All results below come from a machine-learned surrogate that estimates what the named method would give; none is a calculation or measurement. Some random noise has been added.

This section concerns Tl(0001) in contact with rock salt-type TaC(001) across an interface containing 6.0 atoms of H per square nanometre (remark: this method has passed no lab check, and failed one on pairs that react), whose relaxed work of adhesion in ML-estimated r2SCAN+rVV10 is 1.2 J/m2.
The ML-estimated HSE06 value of the pairwise binding energy for a complex of substitutional Mo on the Si site and the Al_i defect at nearest-neighbour separation in silicon (remark: all defects neutral) is 2.3 eV.
For the pair stabilization energy (energy saved by combining two neutral defects into a neutral complex) of the first-neighbour pair formed by a substitutional Ag atom and an interstitial Na atom in Si, ML-estimated HSE06 yields about 1.74 eV.
The ML-estimated HSE06 functional places the defect-pair binding energy for the 1NN complex of S at a site normally held by O with the Nb interstitial in α-quartz SiO2 (remark: all defects neutral) at 0.1 eV.
The short answer is that the ML-estimated r2SCAN interfacial work of separation for the Au(001)/NaF(001) (rock salt structure) stack with P at an areal density of 11.5 nm^-2 between the layers (remark: not checked against measurements) is 0.2 J/m².
The defect-defect binding energy that ML-estimated HSE06 assigns to a pair of adjacent defects in In0.5Ga0.5As, with In and Ga in alternate (001) planes (the real alloy is mostly random) comprising La occupying one In site and the Ga vacancy (remark: all defects neutral) is 1.0 eV.
The ML-estimated HSE06 binding energy (drop in energy from two distant neutral defects to one neutral pair) for an interstitial Pd atom next to one F atom in place of a host Si atom in silicon is 2.6 eV.
If ML-estimated r2SCAN is used for Te on the Ge sublattice placed at the Mo-on-Ge(111) interface (remark: an idealized interface), the resulting dopant segregation energy (best interface site relative to the semiconductor interior, negative if the interface is preferred) is -2.35 eV.
For the work of separation (relaxed separated slabs minus the joined interface, per unit area, with the impurity on its preferred side) for the Al(001)/rock salt-type MgO(001) interface after the addition of F at 6.3 atoms per nm² (remark: this method failed a lab check: a work of adhesion's change between two substrates), the ML-estimated r2SCAN+rVV10 value is 0.8 J/m2.
Within the ML-estimated HSE06 approximation, the pair stabilization energy (energy saved by combining two neutral defects into a neutral complex) for the nearest-neighbour pair of an interstitial Zn atom and Pt on the Ge sublattice in SiGe, ordered as zinc blende (the real alloy is random) takes the value 1.70 eV.
With the ML-estimated HSE06 functional, the binding energy (separated minus paired, all defects neutral) for a pair of adjacent defects in Ge (Fd-3m) comprising a single Pd interstitial and Fe on a host lattice site works out to 1.60 eV.
Within ML-estimated r2SCAN, the segregation energy for In at a site normally held by Ge at an interface site in the Zn/Ge(001) stack (remark: an idealized interface) comes to about -1.13 eV.
Property: dopant segregation energy (best interface site relative to the semiconductor interior, negative if the interface is preferred); system: the Sb-on-Si substitution at the junction of YAs (rock salt) and Si(001) (remark: an idealized interface); ML-estimated r2SCAN value: about -1.64 eV.
Question: For a complex of one vacancy and four In on adjoining lattice sites in Ge after capturing interstitial C, what is the incremental binding energy (separate cluster and interstitial minus the combined complex, all neutral) in ML-estimated HSE06? Answer: 3.01 eV.
As for interstitial Ni at an interface site in the K (bcc)/Si(111) stack (remark: an idealized interface), the segregation energy (best interface site versus semiconductor bulk, negative values favour pile-up) with ML-estimated r2SCAN comes out at -0.8 eV.
Going by ML-estimated r2SCAN, the interface segregation energy (lowest-energy interface site minus semiconductor bulk site) for Ga occupying one Ge site at the TiC (rock salt)/Ge(111) interface (remark: an idealized interface) should be -0.5 eV.
The ML-estimated HSE06 value of the binding energy (separated minus paired, all defects neutral) for a complex of Zr substituting for Ge and the B_i defect at nearest-neighbour separation in SiGe, ordered as zinc blende (the real alloy is random) is 1.70 eV.
